Estimated by a model fitted to DFT

- Pmmn RuB2(001) on Fddd RuGa2(001): ML-predicted r²SCAN+rVV10 (remark: this method failed a lab check: work of separation) work of separation W$_{sep}$ 3.52 J/m²